# A fitted model's guesses for materials that may not exist (not calculations)

[ML-r²SCAN+rVV10] amorphous Ga24S73W3 (remark: a learned potential made the glass): Young's modulus = 22.2 GPa
[ML-DFT-r2SCAN] amorphous In11Sb19Se70 (remark: a learned potential made the glass): static dielectric constant = 22.0
[ML-DFT-r2SCAN] Pd2Ag in Pnma: shear modulus = 43.8 GPa
[ML-DFT-r2SCAN] largely disordered Pb3Zr/HfO2 (remark: a learned potential made the glass): unrelaxed work of separation = 1.22 J/m²
[ML-DFT-r2SCAN] amorphous Hf0.84Zr0.11W0.05O2.05 (remark: a learned potential made the glass): static dielectric constant = 19.3
[ML-r²SCAN+U] CoNb2O6 in Pbcn: mean electron mass = 4.4 m_e
[ML-r²SCAN+rVV10] Hg2SeBrCl in C2/m: hole mass = 1.26 m_e
[ML-DFT-r2SCAN] La2Rh4GeP3 in P-4m2: plasma frequency = 3.51 eV